Pd/GaSb(110) interface by ML-r2SCAN -> interface energy -2.21 J/m^2
MgRh/Si(111) interface by ML-r2SCAN -> interface energy -0.89 J/m^2